Estimated by a model fitted to DFT

estimated HSE06 gives C in place of one Zn atom paired with N at an O site in B4 ZnO a binding energy with the Fermi level at mid-gap of 2.44 eV.
ML-estimated HSE06 predicts that a complex of a single Sc atom replacing Ga and one Hf atom in place of a host Ga atom at nearest-neighbour separation in α-GaN has a binding energy (positive if they attract) (Fermi level at the conduction band's bottom) of 0.1 eV.
ML-predicted HSE06 gives La on Hf's site next to interstitial Li in HfO2 (Pca21) a pair binding energy at total charge -2 of 0.34 eV.
ML-HSE06 predicts that the 1NN complex of Cu at an interstitial site with a vacancy left by a missing Ga atom in zinc-blende GaSb has a binding energy in the neutral charge state of 1.47 eV.
ML-HSE06 gives a complex of one Sr atom in place of a host Ga atom and Ti on the Ga sublattice at nearest-neighbour separation in β-Ga2O3 a binding energy of the pair in charge state -1 of 0.02 eV.
surrogate HSE06 predicts that C substituting for Ge paired with F substituting for O in quartz-type GeO2 has a binding energy with the Fermi level at the host's own trapped hole's level of 0.78 eV.
ML-estimated HSE06 predicts that the first-neighbour pair formed by one P atom in place of a host N atom and one Re atom in place of a host Si atom in β-Si3N4 has a defect-pair binding energy for P_N(0) + Re_Si(0) → P_N–Re_Si(0) of 0.78 eV.
ML-HSE06 predicts that substitutional Hf on the Zn sublattice paired with a Na interstitial in zinc-blende ZnTe has a binding energy for all-neutral constituents of 0.23 eV.
estimated HSE06 predicts that Zr replacing a La atom beside Sn replacing an Al atom in rhombohedral LaAlO3 has a binding energy (positive if they attract) (Sn_Al(+1) + Zr_La(0) → Sn_Al–Zr_La(+1)) of 0.19 eV.
surrogate HSE06 predicts that an empty Y lattice site next to Ta at a site normally held by Y in bixbyite Y2O3 has a binding energy (positive if they attract) (Ta_Y(+1) + v_Y(-3) → Ta_Y–v_Y(-2)) of 1.21 eV.
ML-estimated HSE06 gives the C_O-Li_Al pair in sapphire (Al2O3) a neutral binding energy of 5.65 eV.
ML-estimated HSE06 gives the F-on-P substitution and an interstitial Li atom on neighbouring sites in zinc-blende InP a binding energy evaluated at the valence band's top of -0.48 eV.